We used a machine-learned model to estimate what the named method would give for every value below; these are not calculations or measurements. Some random noise has been added.

Entry for a single As vacancy adjacent to Ni substituting for In in In0.5Ga0.5As, with In and Ga in alternate (001) planes (the real alloy is mostly random): ML-predicted HSE06 association energy (energy released on pairing, with all species neutral) = about 0.2 eV.
What does ML-predicted HSE06 give for the neutral-state binding energy of the nearest-neighbour configuration of Cl at a site normally held by O and the Cl_O substitutional defect in SrTiO3? about 0.3 eV.
The entry for the Pt_Si substitutional defect and substitutional C on the Si site on neighbouring sites in Si (Fd-3m) records the ML-predicted HSE06 pair stabilization energy (energy saved by combining two neutral defects into a neutral complex) as 0.3 eV.
Evaluating the binding energy of the added interstitial for the Mo interstitial bound to the vacancy-dopant cluster Se4V in silicon (remark: all defects neutral) with ML-predicted HSE06 gives about 0.59 eV.
For the bulk-to-interface segregation energy of an interface between Be5Au and Si(001) containing a single As atom replacing Si (remark: an idealized interface), ML-predicted r2SCAN yields -0.91 eV.
The binding energy (drop in energy from two distant neutral defects to one neutral pair) for the 1NN complex of Na substituting for Zn with the Na_i defect in wurtzite ZnO, according to ML-predicted HSE06, is 3.68 eV.
Result for Ge (Fd-3m) containing the Al_Ge substitutional defect and the Nb interstitial as nearest neighbours, ML-predicted HSE06 level, association energy (energy released on pairing, with all species neutral): 1.4 eV.
We report the ML-predicted r2SCAN relaxed work of separation (cost per unit area of detaching the film, with the impurity on the more favourable face) for a film of Pt(111) on fluorite-type SrF2(110) with 4.3e14 atoms/cm² of O at the interface (remark: not checked against measurements) as about 0.26 J/m².
This section concerns Cu(111) on paratellurite-type TeO2(101) with an amount of S equivalent to 0.56 ML trapped beneath the film (remark: this method failed a lab check: a work of adhesion's change between two substrates), whose impurity-modified work of separation in ML-predicted r2SCAN+rVV10 is 0.29 J/m2.
The predicted neutral-pair binding energy for the first-neighbour pair formed by interstitial Na and the Na_i defect in bulk 2H-WSe2, using ML-predicted HSE06, is about 1.0 eV.
If ML-predicted r2SCAN is used for a substitutional Ge atom at the buried interface of MgGa2-covered Si(111) (remark: an idealized interface), the resulting interface segregation energy (referenced to the dopant inside the semiconductor, negative if the best interface site attracts it) is -0.3 eV.
ML-predicted HSE06 puts the defect binding energy (pair and separate parts all uncharged, positive means bound) for the C-on-Si substitution adjacent to Ca substituting for Si in SiGe, ordered as zinc blende (the real alloy is random) at 0.50 eV.
Going by ML-predicted HSE06, the pair binding energy (energy of the isolated neutral defects minus that of the neutral pair) for interstitial vanadium and an interstitial Al atom side by side in CdTe (F-43m) should be 2.0 eV.
The entry for one Cu atom in an interstitial position and one Cu atom in an interstitial position on neighbouring sites in Ge (Fd-3m) records the ML-predicted HSE06 pair binding strength (energy by which the neutral pair lies below its separate neutral constituents) as about 0.7 eV.
With ML-predicted HSE06, the incremental interstitial binding energy for interstitial O trapped by a vacancy whose nearest neighbours include four Si in Ge (remark: all defects neutral) is about 2.65 eV.
With exchange and correlation described by ML-predicted HSE06, the pairing energy (isolated neutral defects minus neutral pair, positive if bound) for a defect pair in monolayer MoS2 with the vanadium-on-Mo substitution next to one Zn atom adsorbed on the sheet is 1.9 eV.
Turning to zinc-blende InP with Te at a site normally held by P sitting right next to Cl substituting for P (remark: all defects neutral), the ML-predicted HSE06 binding energy amounts to -0.1 eV.
Note that the ML-predicted HSE06 defect-pair binding energy for C substituting for O with an interstitial Au atom as its nearest neighbour in Y2O3 (Ia-3) (remark: all defects neutral) is 2.5 eV.
